Properties predicted by machine learning for real and hypothetical materials:

## Cs3K2SnP3 [No. 43], phosphorus vacancy
ML-DD-RSH-CAM results
remark: further charges may be stable
(0/+1) defect level above the top of the valence band: 1.6 eV

## CaMgTi2O6 [No. 15], magnesium vacancy
ML-hybrid DFT (HSE06) results
remark: further charges may be stable
(0/+1) defect level above the top of the valence band: 1.4 eV